Surrogate-model predictions for real and hypothetical materials (not first-principles results)

ML-HSE06 run on Rb2CO3 (C2/c) finished: optical dielectric constant = 2.3